# Neural-network predictions for real and hypothetical materials (not simulated directly)

Task: estimate the ML-r²SCAN result for BaZrGe<sub>2</sub>O<sub>7</sub> (space group C2, monoclinic) (at 300 K).
Answer: lattice thermal conductivity κ<sub>pure</sub> of isotopically pure material 3.8 W/(m·K)

Q: What does ML-r²SCAN give for ZnInAl<sub>2</sub>As<sub>3</sub>Te (space group Pmm2, orthorhombic) (temperature: 300)?
A: The r2SCAN-BTE orientationally averaged lattice thermal conductivity at 300 K in the isotopically pure limit is 13.8 W/(m·K).

Q: What does ML-r²SCAN give for Si<sub>19</sub>B<sub>4</sub> (space group P-43n, cubic) (temperature: 300)?
A: The r2SCAN-BTE orientationally averaged lattice thermal conductivity at 300 K in the isotopically pure limit is 56 W/(m·K).

Task: estimate the ML-r²SCAN result for LiNbOsGe (space group F-43m, cubic) (temperature: 300).
Answer: r2SCAN-BTE orientationally averaged lattice thermal conductivity at 300 K in the isotopically pure limit 22.7 W/(m·K)

Q: What does ML-r²SCAN give for Na3Ca3BP4 (space group P63mc) (at 300 K)?
A: The lattice thermal conductivity κ<sub>pure</sub> of isotopically pure material is 1.63 W/(m·K).

Q: What does ML-r²SCAN give for La<sub>3</sub>Y<sub>9</sub>Lu<sub>4</sub>O<sub>24</sub> (space group P2<sub>1</sub>/c, monoclinic) (at 300 K)?
A: The lattice thermal conductivity κ<sub>pure</sub> of isotopically pure material is 2.78 W/(m·K).

Task: estimate the ML-r²SCAN result for Mg<sub>5</sub>NiN<sub>4</sub> (space group Pmmn, orthorhombic) (at 300 K).
Answer: lattice thermal conductivity κ<sub>pure</sub> of isotopically pure material 9.1 W/(m·K)

Task: estimate the ML-r2SCAN+rVV10 result for AsP<sub>5</sub> (space group Cm, monoclinic) (at 300 K).
Answer: lattice thermal conductivity κ<sub>pure</sub> of isotopically pure material 20.8 W/(m·K)